Machine-learning estimates, not calculations

Compound & Symmetry & Case & Theory & Binding energy E$_b$ for neutral pair from neutral constituents (positive if bound) [eV] \\
\hline
α-quartz silicon(IV) oxide & P3$_2$21, No. 154 & Zn-for-Si substitution paired with an interstitial Cu atom & surrogate HSE06 & 7.43 \\